{"compound": "NiW7", "space_group": "Fm-3m, cubic", "method": "ML-PBEsol", "electron-phonon resistivity at 300 K [uOhm cm]": 13.0}
{"compound": "β-Ga2O3–β-(AlxGa1−x)2O3 (x = 0.625) heterointerface on β-Ga2O3(001)", "method": "an ML model of a dielectric-dependent hybrid + SOC", "remark": "this method failed a lab check", "barrier height for electrons going from the first layer to the second layer [eV]": 1.09}
{"compound": "Ag2CdSiSe2S2", "space_group": "C2, monoclinic", "system": "substitutional strontium impurity at the silicon site (Sr_Si)", "method": "an ML model of the study of a defect (r²SCAN, against HSE06's band edges)", "remark": "further charges may be stable", "ΔH_f of the defect at E_F = E_VBM + E_g/2 in its most favorable growth limit [eV]": 2.67}
{"compound": "AgCuSe", "space_group": "C2/m, monoclinic", "method": "ML-r²SCAN+rVV10", "estimated electronic band gap [eV]": 0.00}
{"compound": "Ti7Ga2", "space_group": "P-3m1, trigonal", "method": "ML-r2SCAN", "formation energy [eV/atom]": -0.26}
{"compound": "cubic ZnS(100) on Ge(100), coincidence cell 2", "method": "ML-r²SCAN+rVV10", "remark": "this method failed a lab check", "work of separation per unit area [J m⁻²]": 1.31}
{"compound": "MnNi15As4", "space_group": "P4/mmm, tetragonal", "method": "ML-r2SCAN", "estimated electronic band gap [eV]": 0.00}
{"compound": "HfZr2Al6S15", "space_group": "P-3", "method": "ML-r²SCAN+rVV10", "remark": "without LO-TO splitting", "highest optical phonon frequency at Γ [cm^-1]": 525}
{"compound": "Si0.39Al0.32Sc0.21La0.08O1.275N0.28 glass", "method": "ML-r2SCAN", "remark": "a learned potential made the glass", "formation energy per atom [eV/atom]": -2.85}
{"compound": "film of VGe2 on In2AsP(001)", "method": "ML-r2SCAN", "γ_int [J m⁻²]": 1.05}
{"compound": "KY2AgS4", "space_group": "Cmcm, orthorhombic", "method": "ML-r2SCAN", "static relative permittivity": 14.5}
{"compound": "NaPr2OsO6", "space_group": "P2_1/c, monoclinic", "method": "ML-r2SCAN", "remark": "without LO-TO splitting", "highest optical phonon frequency at Γ [cm^-1]": 707}
{"compound": "Ta4CoAs", "space_group": "P4/mcc, tetragonal", "system": "(001) facet", "method": "ML-r2SCAN", "surface energy σ [J m⁻²]": 2.20}
{"compound": "interface between TiAl(101) and CoSi(001)", "method": "ML-r²SCAN+rVV10", "remark": "this method failed a lab check", "interface separation energy [J m⁻²]": 3.69}
{"compound": "Ra2MoTaO6", "space_group": "P2_1/m, monoclinic", "method": "ML-r²SCAN+U", "bulk modulus [GPa]": 152}
{"compound": "MoZr/amorphous HfO2", "method": "ML-r2SCAN", "remark": "a learned potential made the glass; this method failed a lab check", "EWF [eV]": 3.56}
{"compound": "Mg2PdPt", "space_group": "Immm, orthorhombic", "method": "ML-r2SCAN", "bulk modulus [GPa]": 118}
{"compound": "film of CrP2 on CdTe(001)", "method": "ML-r2SCAN", "γ_int [J m⁻²]": 1.33}
{"compound": "Ti6O7", "space_group": "P-1, triclinic", "method": "ML-r²SCAN+U", "bulk modulus [GPa]": 191}
{"compound": "monolayer Bi2Te3 on TiN(110)", "method": "ML-r²SCAN+rVV10", "work of separation without relaxation [J m⁻²]": 1.44}
{"compound": "Al0.1875Ga0.8125As0.4375P0.5625–InxGa1−xAs (x = 0.5625) heterointerface on In0.0625Ga0.9375As(001)", "method": "ML-HSE06 + SOC", "remark": "this method failed a lab check", "barrier height for electrons going from the first layer to the second layer [eV]": -0.62}
{"compound": "In0.5Al0.375Ga0.125P–In0.125Al0.625Ga0.25As0.125P0.875 heterointerface on GaAs(110)", "method": "ML-HSE06 + SOC", "remark": "this method failed a lab check", "barrier height for holes going from the first layer to the second layer [eV]": -0.01}
{"compound": "interface between RuAl(110) and YF3(001)", "method": "ML-r²SCAN+rVV10 with HSE06 band edges", "Schottky barrier height for electrons [eV]": 4.10}
{"compound": "interface between Rh(001) and rock salt-structured TaN(001)", "method": "ML-r²SCAN+rVV10", "remark": "this method failed a lab check", "interface separation energy [J m⁻²]": 4.44}
{"compound": "InxGa1−xSb (x = 0.25)–HgxCd1−xSe (x = 0.1875) heterointerface on InAs0.6875Sb0.3125(001)", "method": "ML-HSE06 + SOC", "remark": "this method failed a lab check", "barrier height for electrons going from the first layer to the second layer [eV]": -0.57}
{"compound": "P in Co at 900 K", "method": "ML-r2SCAN", "GB segregation free energy [eV]": -0.83}
{"compound": "HfSi2(010) on hexagonal MoS2(0001)", "method": "ML-r²SCAN+rVV10", "remark": "this method failed a lab check", "work of separation per unit area [J m⁻²]": 1.31}
{"compound": "Si3Ni2Pb2O12", "space_group": "P2_1/c, monoclinic", "system": "(010) facet, from the bulk band edges", "method": "ML-HSE06", "E_vac − E_VBM [eV]": 8.34}
{"compound": "HfBi2Ge", "space_group": "I4/mmm, tetragonal", "system": "(101) facet", "method": "ML-r2SCAN", "surface energy σ [J m⁻²]": 0.35}
{"compound": "CrSr2Mo", "space_group": "Immm, orthorhombic", "system": "(013) facet", "method": "ML-r2SCAN", "surface energy σ [J m⁻²]": 0.51}
{"compound": "Ta3B4 on Ga2AsP(110)", "method": "ML-r2SCAN", "γ_int [J m⁻²]": 1.60}
{"compound": "non-crystalline Fe80Co12P8", "method": "ML-r2SCAN", "remark": "a learned potential made the glass", "formation energy per atom [eV/atom]": 0.02}